Approximate values from a learned model for real and hypothetical materials

Formula & Space group & Method & Characteristic Debye temperature Θ [K] \\
\hline
SrTi2V & Fm-3m & ML-r²SCAN & 258 \\
AgAlS4Si & I-4 & ML-r2SCAN+rVV10 & 300 \\